A machine-learned model estimated all of the following values to approximate the stated functional; they are not calculations or measurements. Some random noise has been added.

In the case of Li (bcc) on SiGe(001) with Ni at an interstitial site at the interface (remark: an idealized interface), the interfacial segregation energy from ML-r2SCAN is -0.8 eV.
Within ML-HSE06, the neutral-pair binding energy (positive when the pair is more stable than its separate neutral parts) for interstitial B paired with one N atom in place of a host Se atom at nearest-neighbour distance in bulk 2H-WSe2 comes to 1.8 eV.
Here the dopant segregation energy (positive if the dopant prefers the semiconductor interior to every interface site) for an interstitial Cr atom at the interface that SiGe(001) forms with HfGe (remark: an idealized interface) is given by ML-r2SCAN as -2.4 eV.
The ML-r2SCAN value of the segregation energy (energy change on moving the dopant from inside the semiconductor to its most stable interface site) for In substituting for Ge placed at the Pd2Si-on-Ge(111) interface (remark: an idealized interface) is -1.22 eV.
With the ML-r2SCAN functional, the relaxed work of separation for an overlayer of NiAl(110) on BeAl2O4(100) (olivine structure) with 12.4 O atoms per square nanometre at the buried interface (remark: not checked against measurements) works out to 1.5 J/m².
For reference, the ML-r2SCAN segregation energy (negative when the best interface site is more stable than a site inside the semiconductor) for the Y2C/Si(001) interface with Cu at an interstitial site (remark: an idealized interface) is about -2.1 eV.
Entry for the In(101)/Nb-ended Nb2AlC(0001) (211 MAX structure) junction incorporating F at a coverage of 0.38 ML (remark: this method has passed no lab check, and failed one on pairs that react): ML-r2SCAN+rVV10 work of separation (relaxed separated slabs minus the joined interface, per unit area, with the impurity on its preferred side) = about 2.1 J/m².
The ML-HSE06 data give the interstitial binding energy (relative to the existing neutral cluster and a distant neutral interstitial, positive if bound) for an extra Zr atom between lattice sites held at a vacancy with three Al on neighbouring lattice sites in Ge (Fd-3m) as 1.8 eV.
In this work, the pair dissociation energy (energy needed to split the neutral pair into isolated neutral defects) for Ag at an interstitial site directly beside Zr at an interstitial site in Hf0.5Zr0.5O2 in hafnia's polar orthorhombic form, with Hf and Zr in alternate (001) planes at the ML-HSE06 level is -0.1 eV.
Within the ML-r2SCAN approximation, the segregation energy (energy change on moving the dopant from inside the semiconductor to its most stable interface site) for the Zn-on-Si substitution at the junction of EuSi2 (ThSi2 type) and SiGe(001) (remark: an idealized interface) takes the value about -0.7 eV.
The ML-HSE06 value of the neutral-pair binding energy for the Ru-on-Ge substitution immediately neighbouring an interstitial Cr atom in SiGe, ordered as zinc blende (the real alloy is random) is 1.80 eV.
Applied to the Si_O substitutional defect paired with the Pd_i defect at nearest-neighbour distance in quartz-type GeO2, ML-HSE06 gives the neutral complex binding energy as about 4.5 eV.
The value we adopt for the ML-HSE06 pair dissociation energy (energy needed to split the neutral pair into isolated neutral defects) of monolayer WSe2 containing Na at a site normally held by W and a single Ni adatom as nearest neighbours is 2.5 eV.
If you need the relaxed separation work (lower of the values for leaving the impurity on the film or on the substrate) for a layer of TiAl(101) on a substrate of polar orthorhombic hafnia-type ZrO2(210) with 0.44 ML of Cl sandwiched between them (remark: this method failed a lab check: a work of adhesion's change between two substrates), ML-r2SCAN+rVV10 gives 0.3 J/m2.
In this work, the pair binding energy (energy of the isolated neutral defects minus that of the neutral pair) for the S-on-Ge substitution and substitutional Si on the Ge site in adjacent positions in the germanium lattice at the ML-HSE06 level is 0.1 eV.
The ML-HSE06 number for the pair binding energy (neutral charge states, negative if unbound) of a pair of adjacent defects in C (Fd-3m) comprising the Nb_i defect and Hf at an interstitial site is 5.1 eV.
The defect binding energy (pair and separate parts all uncharged, positive means bound) that ML-HSE06 assigns to a defect pair in germanium with interstitial Cr next to the Cu_i defect is 0.8 eV.
